Output of a DFT surrogate for possibly hypothetical materials.

Crystal & Functional & Remark & per-atom formation energy [eV/atom] \\
\hline
amorphous 59TiO$_{2}$–27ZrO$_{2}$–14MgO (mol%) & ML-r²SCAN+rVV10 & a learned potential made the glass & -3.4 \\
amorphous 72.6BaO–15.3Nb$_{2}$O$_{5}$–12.1Al$_{2}$O$_{3}$ (mol%) & ML-r²SCAN+rVV10 & a learned potential made the glass & -3.2 \\
amorphous Hf50Al24Pb17Zr9 oxide & ML-r²SCAN+rVV10 & a learned potential made the glass & -3.3 \\
a-Si$_{47}$N$_{26}$H$_{16}$O$_{11}$ (2.185 g/cm3) & ML-r²SCAN+rVV10 & a learned potential made the glass & -0.8 \\
amorphous Cr20Al13Te55Se12 & ML-r²SCAN+rVV10 & a learned potential made the glass & -0.3 \\
amorphous Hf67Te30Sr3 oxide & ML-r²SCAN+rVV10 & a learned potential made the glass & -2.9 \\
amorphous 44.6B$_{2}$O$_{3}$–20.7Y$_{2}$O$_{3}$–34.7TiO$_{2}$ (mol%) & ML-r²SCAN+rVV10 & a learned potential made the glass & -3.1 \\
amorphous 61Lu$_{2}$O$_{3}$–30.5SiO$_{2}$–8.5La$_{2}$O$_{3}$ (mol%) & ML-r²SCAN+rVV10 & a learned potential made the glass & -3.6 \\